* Sr2Zr3GeH6O13 (space group P21/c): ML-r2SCAN cohesive energy per atom 5.52 eV/atom
* B$_{8}$Cu$_{2}$Fe$_{2}$Ni$_{7}$ (space group No. 119): ML-r2SCAN ferromagnetic stabilization energy relative to the lowest competing magnetic order -20 meV per magnetic atom
* Zr3Ta8Mn3Co4Si6 (space group Pn-3): ML-r2SCAN unsigned degree of spin polarisation at E$_{F}$ 1.9 %
* BiMnS (space group P213): ML-r2SCAN reflectance (λ = 633 nm) 44.5 %
* AsGaN$_{2}$Ti$_{4}$ (space group No. 187): ML-r2SCAN ρλ 19.9 ×10⁻¹⁶ Ω m²
* Ba$_{3}$Fe$_{2}$O$_{21}$Sb$_{6}$ (space group No. 15): ML-r2SCAN+U shifted to the HSE06 gap constringence 30.0
* Fe3NdO6 (space group R3): ML-r2SCAN+U calculated density 5.86 g/cm3
* Mg3TiCd36Ag8 (space group R3m): ML-r2SCAN interband part of Im ε(ω) at a photon energy of 1.25 eV 55.6